Approximate values from a learned model (not calculations).

1. Gd2Lu6Pt3Rh10 (space group Pnma, #62): ML-r²SCAN rigidity modulus 52 GPa
2. Ce2Ga8Pd (space group P4/mmm, #123): ML-r²SCAN K_0 77 GPa
3. AlFSe (space group P42/mmc, #131): ML-r²SCAN r2SCAN high-frequency relative permittivity 4.7
4. GaBi3Te3As6S12 (space group C2): ML-r2SCAN+rVV10 valence-band hole effective mass 1.0 m₀
5. cubic LaS (100) contact to hexagonal MoTe2 (0001): ML-r2SCAN+rVV10 with HSE06 band edges (remark: this method failed a lab check) Schottky barrier to the conduction band 0.3 eV
6. bilayer V3Te2: ML-r2SCAN+rVV10 (remark: this method failed a lab check) work of separation W_sep 0.38 J/m^2
7. Eu/diamond (110) stack: ML-r2SCAN with HSE06 band edges (remark: this method failed a lab check) Schottky barrier to the conduction band 3.9 eV
8. HfV3 (space group P4/mmm, #123): ML-r²SCAN rigidity modulus 53 GPa